Provenance: each value below was estimated by a machine-learned model emulating the named method, and none was calculated or measured. Some random noise has been added.

Method: ML-HSE06; property: pair dissociation energy (energy needed to split the neutral pair into isolated neutral defects); structure: interstitial S with the Si-on-O substitution as its nearest neighbour in BeO; value: 6.5 eV.
In ML-HSE06, the binding energy (energy released when two neutral defects form a neutral pair) associated with Pd at an interstitial site with Mo at an interstitial site as its nearest neighbour in β-Ga2O3 is 1.0 eV.
Within ML-HSE06, the binding energy (cost of moving the two defects far apart, all species neutral) for the B_i defect and interstitial Zn on neighbouring sites in zinc-blende InP comes to 1.8 eV.
The ML-HSE06 functional places the defect-pair binding energy for monolayer WS2 containing Na on the W sublattice and one F atom adsorbed on the sheet as nearest neighbours (remark: all defects neutral) at about 1.2 eV.
Entry for wurtzite AlN with the Au_i defect sitting right next to substitutional C on the N site: ML-HSE06 pair binding strength (energy by which the neutral pair lies below its separate neutral constituents) = 2.15 eV.
This section concerns Be at a site normally held by Zr and an interstitial Al atom side by side in zircon, ZrSiO4, whose binding energy (drop in energy from two distant neutral defects to one neutral pair) in ML-HSE06 is 9.6 eV.
If you need the neutral complex binding energy for a defect pair in 4H-SiC with an extra Co atom between lattice sites next to the Te_C substitutional defect, ML-HSE06 gives about -0.2 eV.
